Surrogate-model predictions

Ca at a site normally held by Hf adjacent to the La-on-Hf substitution in polar orthorhombic HfO2 was studied in surrogate HSE06 (remark: shallow levels aren't counted), where its (+1/0) level measured from the valence band maximum equals 0.65 eV. The F_O-Te_O pair in α-quartz SiO2 (space group P3221) was studied in ML-estimated HSE06, where its complex binding energy with E_F at mid-gap equals 0.95 eV. The P interstitial in the -1 charge state in MoS2 (space group P63/mmc) (bulk 2H) was studied in ML-predicted HSE06, where its migration barrier equals 0.99 eV. Within surrogate HSE06, substitutional nickel on the aluminum sublattice beside a N_O substitution in α-Al2O3 is found to have a pair binding energy for a Fermi level at mid-gap of -0.28 eV.